Learned estimates of DFT results for possibly hypothetical materials (not first-principles results):

[ML-DFT-HSE06] Cl2 Mn2 O3 (P321): predicted electronic band gap = 1.81 eV
[ML-DFT-HSE06] K4(SeS)(CO3) (P3m1): predicted electronic band gap = 3.03 eV
[ML-r2SCAN+rVV10] C2 Ge1 Si1 (P-4m2), (0 0 1) surface: E_vac − E_VBM = 5.15 eV
[ML-r2SCAN+rVV10] Mg4Se3O (Pmn21), at 300 K: monoisotopic lattice thermal conductivity = 9.1 W/m·K